Surrogate-model predictions for real and hypothetical materials:

| Crystal | Space group | Method | Universal anisotropy index |
|---|---|---|---|
| AgPd3Ca2 | R-3m, rhombohedral | ML-DFT-r2SCAN | 0.47 |
| Co2TaB4 | Immm, orthorhombic | ML-DFT-r2SCAN | 0.094 |
| MnMg2S3 | Cc, monoclinic | ML-r2SCAN+rVV10 | 1.19 |
| CuSc3Se5 | C2/m, monoclinic | ML-DFT-r2SCAN | 0.37 |
| Co3Hf6LaSi2N5 | P-3m1, trigonal | ML-DFT-r2SCAN | 0.166 |
| Cr5As3Se3 | P-62c, hexagonal | ML-DFT-r2SCAN | 0.215 |
| SnRhCuZn | F-43m, cubic | ML-DFT-r2SCAN | 12.4 |
| AgPd9Hf2 | P4/mmm, tetragonal | ML-DFT-r2SCAN | 0.80 |